Predictions of a model fitted to DFT for materials that may not exist

With ML-r²SCAN, we obtain for tetragonal LaPtAlN (P4/nmm) a resistivity at 300 K of 29 μΩ cm.

Calculations on Bi(0001) on TiB(101) (FeB structure) with ML-r²SCAN+rVV10 (remark: this method failed a lab check) yield a work of separation of 1.4 J/m².

Calculations on antisite zinc on the nitrogen sublattice in tetragonal Mg2ZnN2 (I4/mmm) with ML-HSE (remark: further charges may be stable) yield a transition level above valence band (+1/0) of 1.3 eV.

Calculations on monoclinic AgSrBO3 (P2_1/c) (at T = 300 K) with ML-r²SCAN yield an isotopically pure lattice thermal conductivity of 1.7 W/(m K).

With ML-HSE, we obtain for SbTiSe2 (P1) a predicted band gap of 0.0 eV.

With ML-r²SCAN, we obtain for KNaHfS3 (C2/m) an electronic permittivity by r2SCAN of 4.8.

With ML-r²SCAN+rVV10, we obtain for KVS2 (P3121) (at 300 K) an isotopically pure lattice thermal conductivity of 1.8 W/(m K).

Calculations on a neutral missing titanium atom in orthorhombic K2TiN2 (Ibam) (Ti-rich) with ML-r²SCAN yield a formation energy of 8.1 eV.

Calculations on ScAlN2 (010) [wurtzite (10-10)] with a Si3Ge (112) [diamond structure (110)] overlayer with ML-r²SCAN+rVV10 (remark: this method failed a lab check) yield a work of separation of 2.3 J/m².

With ML-r²SCAN+U, we obtain for Ta3W(PO4)6 (R3) a bulk modulus of 63 GPa.

With ML-r²SCAN, we obtain for amorphous Hf57As22Lu21 oxide (remark: a learned potential made the glass) a static dielectric constant of 15.

Calculations on monoclinic RbLa3AsPN2 (P2_1/m) with ML-HSE yield a predicted band gap of 0.9 eV.